Estimated by a model fitted to DFT

At the ML-predicted r²SCAN+rVV10 level, a film of hexagonal Ti(0001) on A15 Nb3Au(111) shows an interface separation energy of 4.21 J m⁻².
According to ML-predicted r²SCAN+rVV10, a film of bcc K(100) on tetragonal ZrO2(001) (remark: this method failed a lab check: work of separation) has an interface separation energy of 0.63 J m⁻².
According to ML-predicted r²SCAN+rVV10, the Cd(0001)/FeB-type TiSi(110) interface (remark: this method has passed no lab check, and failed one on pairs that react) has a work of interfacial separation per unit area of 1.43 J m⁻².
At the ML-predicted r²SCAN+rVV10 level, a film of cubic K2O(111) on rhombohedral La2GeI2(0001) shows an interface separation energy of 0.38 J m⁻².
At the ML-predicted r²SCAN+rVV10 level, a film of cubic LaCd(110) on L12 VIr3(100) shows an interface separation energy of 3.75 J m⁻².
At the ML-predicted r²SCAN+rVV10 level, P63/mmc Tc(0001) on Fm-3m K2SiF6(111) (remark: this method failed a lab check: work of separation) shows an interface separation energy of 0.41 J m⁻².
At the ML-predicted r²SCAN+rVV10 level, the Hf(0001)/valentinite-type Sb2O3(100) interface (remark: this method failed a lab check: a work of adhesion's change between two substrates) shows a work of interfacial separation per unit area of 1.25 J m⁻².
According to ML-predicted r²SCAN+rVV10, a film of hcp Lu(0001) on cubic Rb2TeCl6(111) (remark: this method failed a lab check: work of separation) has an interface separation energy of 2.97 J m⁻².
According to ML-predicted r²SCAN+rVV10, a film of η′-Cu6Sn5(001) on cubic LuRh2(100) has an interface separation energy of 3.39 J m⁻².
At the ML-predicted r²SCAN+rVV10 level, R-3m PtCoO2(01-12) on Fm-3m YSe(100) shows an interface separation energy of 2.4 J m⁻².
At the ML-predicted r²SCAN+rVV10 level, a film of orthorhombic ZrGe2(001) on trigonal BaMg2Bi2(10-11) (remark: this method failed a lab check: work of separation) shows an interface separation energy of 0.96 J m⁻².
According to ML-predicted r²SCAN+rVV10, a film of fluorite-type PtIn2(111) on hexagonal Ru7B3(0001) has an interface separation energy of 2.92 J m⁻².
According to ML-predicted r²SCAN+rVV10, the V(110)/WSi-ended W5Si3-type W5Si3(110) interface (remark: this method has passed no lab check, and failed one on pairs that react) has a work of interfacial separation per unit area of 5.37 J m⁻².
At the ML-predicted r²SCAN+rVV10 level, a film of orthorhombic ZrSi(111) on trigonal SrMg2As2(10-11) (remark: this method failed a lab check: work of separation) shows an interface separation energy of 1.01 J m⁻².
According to ML-predicted r²SCAN+rVV10, a film of ε-Cu15Si4(100) on tetragonal Ag2BaGeS4(001) (remark: this method failed a lab check: work of separation) has an interface separation energy of 1.13 J m⁻².
At the ML-predicted r²SCAN+rVV10 level, a film of hexagonal Mg(10-10) on cubic ZrMo2(110) shows an interface separation energy of 2.6 J m⁻².
At the ML-predicted r²SCAN+rVV10 level, a film of cubic MgAu(111) on cubic LaNi2(111) shows an interface separation energy of 2.25 J m⁻².
At the ML-predicted r²SCAN+rVV10 level, P-421c Pd4Se(110) on I-4 Cu2ZnSnS4(100) (remark: this method failed a lab check: work of separation) shows an interface separation energy of 2.23 J m⁻².
According to ML-predicted r²SCAN+rVV10, the Sn(100)/wurtzite-type AlN(10−10) interface (remark: this method failed its lab check) has a work of interfacial separation per unit area of 1.23 J m⁻².
At the ML-predicted r²SCAN+rVV10 level, Fm-3m Pt(110) on Pm-3m FeNi3(110) shows an interface separation energy of 4.68 J m⁻².
According to ML-predicted r²SCAN+rVV10, a film of hexagonal VP(10-10) on orthorhombic Sc2S3(001) (remark: this method failed a lab check: work of separation) has an interface separation energy of 0.57 J m⁻².
According to ML-predicted r²SCAN+rVV10, a film of monoclinic Pt5Se4(001) on B20 PdGa(100) has an interface separation energy of 1.54 J m⁻².
At the ML-predicted r²SCAN+rVV10 level, Fd-3m Si(110) on Pm-3m TlBr(100) shows an interface separation energy of 0.74 J m⁻².
According to ML-predicted r²SCAN+rVV10, a film of tetragonal YB4(110) on tetragonal Cu2HgGeS4(001) (remark: this method failed a lab check: work of separation) has an interface separation energy of 1.94 J m⁻².